CsPO3 [P212121], Cs vacancy (v_Cs) diffusion, ion charge: 3, path: the easiest | ML-r2SCAN on a learned potential's paths | diffusion barrier 0.36 eV
LaCu2GeSi [I4mm], Ge vacancy (v_Ge) diffusion, path: the easiest | ML-r2SCAN on a learned potential's paths | diffusion barrier 1.61 eV